# Output of a DFT surrogate for materials that may not exist (not first-principles results)

When Bi3 Co1 Sn2 Y3 (P-62m) is calculated with ML-r2SCAN meta-GGA, the formation energy per atom is -0.52 eV per atom.
We ran ML-r2SCAN meta-GGA on the (110) Ga1 Si1 Th1 surface (I4_1md) and found that its workfunction is 3.78 eV.
When a dilute Ag solute in Sc (P63/mmc) is calculated with ML-r2SCAN meta-GGA, the E_sol relative to the pure solute element is -0.12 eV.
When the (010) La36 Mo5 O72 W1 surface (P-1) is calculated with an ML model of the study of adsorption in HSE06 (starting from r2SCAN's structures), the adsorption energy E_ads of OH calculated with the HSE06 hybrid functional is 0.99 eV.